Estimates, from a fitted model

For each compound: ML-estimated elastic constant c12 [GPa]; ML-estimated total thermal conductivity [W/(m K)]; ML-estimated bulk modulus B [gigapascals]
Y0.68Cr2.32 (Fd-3m) 56 7.1 110
TlPS$_{4}$ 10.9 1.03 19
Gd(HS)3 26.8 1.60 36
Ti$_{0.71}$Nb$_{0.29}$ (#229) 101 13.0 110
Nb$_{3.6}$Ge$_{0.4}$ 131 11.0 180
Eu2Zr2Si3O13 79 4.39 150
SiB$_{2}$ 73 63 170
Nb$_{0.7}$Mo$_{0.3}$ 146 66 200
Mg$_{0.84}$Pb$_{0.16}$ 23.6 23.5 37
RbCa0.6Sr0.4F3 (Pm-3m) 20.6 1.95 46
Te0.75W0.25 23.1 3.00 29
CsKCl$_{2}$ 7.9 1.38 17
CeBrI$_{2}$ (#194) 12.2 0.74 21
Au$_{0.3}$Ar$_{0.7}$ 12.4 2.27 15
SrCuOSe 61 1.98 60
SeF$_{6}$ 3.35 1.47 6.9
ZrBr3.1977I0.0323 8.5 1.35 15
Mn$_{3}$Al$_{2}$(GeO$_{4}$)$_{3}$ 119 3.92 170
YAu$_{4}$ 106 40.9 120
NiHF 74 14.1 80
Al$_{0.95}$In$_{0.05}$ (#225) 56 148 75
FeCo(CO$_{3}$)$_{2}$ 111 4.18 120
Tb$_{2}$Zr$_{2}$Si$_{2}$O$_{11}$ 96 3.24 150
Sb$_{5}$Hg$_{3}$ 38.4 10.2 46
Mo$_{5}$SiC$_{2}$ 201 17.8 280
Er$_{0.5}$Pt$_{0.5}$ 100 29.9 120
SrCa$_{3}$F$_{8}$ (#225) 43.5 4.33 78
Cu$_{5}$Si$_{3}$ 91 58 130
S$_{0.2}$Se$_{0.8}$ 6.2 1.33 14
Zr$_{0.4}$Ta$_{0.6}$C$_{0.94}$ 142 39.7 290
Mo$_{3}$In$_{7}$ 73 5.2 100
SrNaF3 27.9 2.86 55